| formula | space group | case | method | remark | result |
|---|---|---|---|---|---|
| Mg2NiRh | Cmcm, orthorhombic | - | ML-r²SCAN | - | CIELAB lightness L* 81.2 |
| NbPd4Al5 | P4/nmm, tetragonal | - | ML-r²SCAN | - | unscreened plasma energy (minimum over polarisation directions) 4.41 eV |
| Cu2HfSe3 | C2/m, monoclinic | Cu self-interstitial, defect formation energy minimized over growth conditions | ML-r2SCAN with HSE06 band edges | further charges may be stable | formation energy at the VBM for charge state +1 0.06 eV |
| YBi2TeClO3 | P-4, tetragonal | - | ML-r²SCAN | - | hole eff. mass (ab plane) 0.49 m0 |
| CaTa2N4 | Cmcm, orthorhombic | - | ML-r²SCAN | - | highest LO frequency of the IR-active modes 845 cm⁻¹ |
| Ti3ZnAu5 | P63/mcm | - | ML-r²SCAN | - | average volume per atom 16.6 Å^3/atom |
| ScMgPd2Al2 | P-3m1, trigonal | - | ML-r²SCAN | - | atomisation energy per atom 4.23 eV per atom |
| KNd2CuS4 | Cmcm, orthorhombic | - | ML-r²SCAN | - | P-wave velocity V_P 4.60 km/s |
| Ba3Zn5Sn4 | P6_3mc, hexagonal | - | ML-r²SCAN | - | Re(ε) at 633 nm 3.1 |
| MnBi2Ga | P4/mmm, tetragonal | - | ML-r²SCAN | - | Im ε_inter at ħω = 1.25 eV 39.9 |
| LaF3 | R3, rhombohedral | - | ML-r2SCAN shifted to the HSE06 gap | - | α_dir(589 nm) 0.0 per μm |
| FeAgSn | F-43m, cubic | - | ML-r²SCAN | - | single-crystal elastic constant C11 113 GPa |